1. monoclinic Li$_3$Y$_2$Sc$_2$AgTe$_2$O$_6$ in P2$_1$, #4: ML-r2SCAN+rVV10 modulus of elasticity in tension 111 GPa
2. Ca (001) in contact with YSi (010) (CrB structure): ML-r2SCAN+rVV10 (remark: this method failed a lab check) Young contact angle θ$_Y$ 3 degrees
3. rhombohedral Y$_3$Hf$_6$Cu$_{27}$Au in R3, #146: ML-r2SCAN meta-GGA spin polarization at the Fermi level 0 %
4. Rb4Ca2CdSi2Te9 in P1: ML-HSE06 hybrid DFT predicted band gap with SOC 2.12 eV
5. trigonal Ca$_2$Au$_6$Ge in P$\bar{3}$m1, #164: ML-r2SCAN meta-GGA ρλ along the most favorable axis 14.4 ×10⁻¹⁶ Ω m²
6. tetragonal CH$_6$N$_6$O$_5$ in P4$_1$, #76: ML-r2SCAN+rVV10 theoretical density 1.82 g/cm^3
7. hexagonal TaMg$_2$Ga$_6$ in P6/mmm, #191: ML-r2SCAN meta-GGA maximum ρλ over the transport axes 17.5 ×10⁻¹⁶ Ω m²
8. orthorhombic CuScZrSe$_4$ in Imma, #74: ML-r2SCAN meta-GGA modulus of elasticity in tension 81 GPa